Values estimated by a neural network for real and hypothetical materials (not simulated directly).

crystal; symmetry; system; functional; remark; result
glassy SiAsTe (atomic ratio Si:As:Te = 37:12:51); -; -; ML-r2SCAN+rVV10; a learned potential made the glass; formation energy 0.05 eV/atom
Cs2SiBr2Cl4; P4/ncc, no. 130; -; ML-r2SCAN+rVV10; -; hole mass 1.94 m_e
glassy InAgSbTe (atomic ratio In:Ag:Sb:Te = 29:8:40:23); -; -; ML-DFT (r2SCAN); a learned potential made the glass; static dielectric constant 35.3
Ca2LaCu25Pd7Pt6; Fm-3m, no. 225; -; ML-DFT (r2SCAN); -; plasma frequency 3.53 eV
glassy Sn–Ti–Si–Zn–O (15.4 at.% Sn, 11 at.% Ti, 5.1 at.% Si, 2.7 at.% Zn and 65.8 at.% O); -; -; ML-r2SCAN+rVV10; a learned potential made the glass; Young's modulus 111 GPa
amorphous As14Sb14Se54Te18; -; -; ML-r2SCAN with HSE06's shift; "a learned potential made the glass; this method failed a lab check"; predicted Tauc gap 1.06 eV
Cu; P63/mmc, no. 194; dilute Hf impurity; ML-DFT (r2SCAN); -; heat of solution from its element 0.55 eV
glassy In–Ge–Ga–Al–O (15.9 at.% In, 10.6 at.% Ge, 7.2 at.% Ga, 4.2 at.% Al and 62.1 at.% O); -; -; ML-r2SCAN+rVV10; a learned potential made the glass; formation energy -1.96 eV/atom
Ni2CuGe6; P-3m1, no. 164; -; ML-DFT (r2SCAN); -; predicted band gap 0.00 eV
junction between HgCdTe (Hg fraction 0.25) and Cd0.5625Mg0.4375Se0.3125Te0.6875 (substrate: CdTe(001)); -; -; ML-HSE06+SOC; this method failed a lab check; hole barrier from the first layer into the second 0.45 eV
rhombohedral Sb2Te3 (0001)/cubic BaTe (100) heterostructure; -; -; ML-r2SCAN+rVV10 with HSE06 band edges; -; valence offset (film less substrate) 0.13 eV
glassy Si–B–Ta–O–N (35.1 at.% Si, 3.3 at.% B, 2.4 at.% Ta, 15.4 at.% O and 43.8 at.% N); -; -; ML-r2SCAN+rVV10; a learned potential made the glass; density 3.35 g/cm³
YMg9V5Sn4; Cmmm; -; ML-DFT (r2SCAN); -; resistivity at 300 K 79 μΩ cm
glassy GeSiTeSe (atomic ratio Ge:Si:Te:Se = 43:7:33:17); -; -; an ML model of a learned potential; -; density 4.88 g/cm³
glassy Si–Zr–O (19.7 at.% Si, 13.7 at.% Zr and 66.7 at.% O); -; -; ML-r2SCAN with HSE06's shift; "a learned potential made the glass; this method failed a lab check"; predicted Tauc gap 5.71 eV
Sb (0001) deposited on MgO (001) (rock salt structure); -; -; ML-r2SCAN+rVV10; this method failed a lab check; work of separation 0.31 J/m²
SrMgPt2O6; C2221; (001) surface; ML-DFT (r2SCAN); -; ionization potential 2.55 eV
HfTaPt6; P63/mmc, no. 194; -; ML-DFT (r2SCAN); -; energy of formation -0.93 eV per atom
junction between GaAs0.125P0.4375Sb0.4375 and AlAsSb (Sb fraction 0.4375) (substrate: Al0.3125Ga0.6875As(001)); -; -; ML-HSE06+SOC; this method failed a lab check; hole barrier from the first layer into the second 0.24 eV
junction between Ba0.5Pb0.5TiO3 and K0.5Ag0.5Ta0.25Nb0.75O3 (substrate: PrScO3(001)); -; -; an ML model of a dielectric-dependent hybrid+SOC; this method failed a lab check; electron barrier from the first layer into the second -0.25 eV
K4Al3FeGe3Te6; P63mc, no. 186; germanium antisite on the aluminum site (GeAl), under the most favorable growth conditions for the defect; ML-r2SCAN with HSE06 band edges; further charges may be stable; formation energy with Fermi level in mid gap 0.65 eV
C9H21AuBr5P; Cc, no. 9; -; ML-hybrid DFT (HSE06); -; predicted band gap 2.48 eV
Fm-3m PbTe(100) on Fm-3m NdN(100); -; -; ML-r2SCAN+rVV10; this method failed a lab check; work of separation 0.66 J/m²
Ir; Fm-3m; dilute Si solute; ML-DFT (r2SCAN); -; heat of solution from its element -0.43 eV